ML-r2SCAN + SOC gives triclinic Na2Mo2S3 (P-1) a conduction-electron spin splitting of 0.0 meV.

ML-r2SCAN + SOC predicts that NaIn(BF4)2 (P-3) has a conduction-electron spin splitting of 0.0 meV.

ML-r2SCAN + SOC gives monoclinic ordered CsMg0.75Cd0.25As (C2/m) a conduction-electron spin splitting of 0.0 meV.

ML-r2SCAN + SOC gives tetragonal Ba2TeO (P4/nmm) a conduction-electron spin splitting of 0.0 meV.

ML-r2SCAN + SOC gives rhombohedral Sr3As4O12I2 (R-3) a conduction-electron spin splitting of 0.0 meV.

ML-r2SCAN + SOC predicts that trigonal K3TlC12O12F18 (P-3) has a conduction-electron spin splitting of 0.0 meV.

ML-r2SCAN + SOC predicts that triclinic As2S3 (P-1) has a conduction-electron spin splitting of 0.0 meV.

ML-r2SCAN + SOC gives monoclinic RbCaCl2F (P2_1/m) a conduction-electron spin splitting of 0.0 meV.

ML-r2SCAN + SOC predicts that orthorhombic Sr(HF2)2 (Fddd) has a conduction-electron spin splitting of 0.0 meV.

ML-r2SCAN + SOC predicts that trigonal LiCsZrF6 (P-31c) has a conduction-electron spin splitting of 0.0 meV.

ML-r2SCAN + SOC gives C6H18BrN3O7Mo (P31c) a conduction-electron spin splitting of 0.2 meV.

ML-r2SCAN + SOC gives monoclinic KH3V2O6 (P2_1/c) a conduction-electron spin splitting of 0.0 meV.

ML-r2SCAN + SOC gives rhombohedral Li7N2I (R-3m) a conduction-electron spin splitting of 0.0 meV.

ML-r2SCAN + SOC predicts that orthorhombic TlThGaO4 (Imma) has a conduction-electron spin splitting of 0.0 meV.

ML-r2SCAN + SOC predicts that orthorhombic LiBiOSe (Pca2_1) has a conduction-electron spin splitting of 83.5 meV.

ML-r2SCAN + SOC gives orthorhombic GeH7I23Br (Iba2) a conduction-electron spin splitting of 3.6 meV.